Estimated by a model fitted to DFT

| Formula | Functional | Remark | Work of separation W_sep [J/m^2] |
|---|---|---|---|
| Au (110)/LaInO3 (001) interface | estimated r2SCAN+rVV10 | this method failed a lab check: work of separation | 1.3 |
| Ti(0001) on Sn-ended Zr2SnC(0001) (211 MAX structure) | estimated r2SCAN+rVV10 | this method has passed no lab check, and failed one on pairs that react | 3.7 |
| NaBr (100)/Ba2PbO4 (001) interface | estimated r2SCAN+rVV10 | - | 0.7 |
| Tm (0001)/Co2MnSi (111) interface | estimated r2SCAN+rVV10 | - | 4.3 |
| NaAlF4 (010)/CuAlS2 (110) interface | estimated r2SCAN+rVV10 | - | 0.4 |
| BaMoO3 (110)/PdSe2 (001) interface | estimated r2SCAN+rVV10 | this method failed a lab check: work of separation | 0.8 |
| Cd (0001)/Bi2O2S (021) interface | estimated r2SCAN+rVV10 | this method failed a lab check: work of separation | 0.5 |
| Tb (0001)/NbPd3 (112) interface | estimated r2SCAN+rVV10 | - | 3.5 |
| PdAs2 (100)/PbSe (100) interface | estimated r2SCAN+rVV10 | this method failed a lab check: work of separation | 0.9 |
| Ni (111)–WO2 (100) interface | estimated r2SCAN+rVV10 | this method has passed no lab check, and failed one on pairs that react | 2.3 |
| LiPd (10-10)/PbS (110) interface | estimated r2SCAN+rVV10 | this method failed a lab check: work of separation | 1.7 |
| CoSi (110)/CoO (100) interface | estimated r2SCAN+rVV10 | this method failed a lab check: work of separation | 1.4 |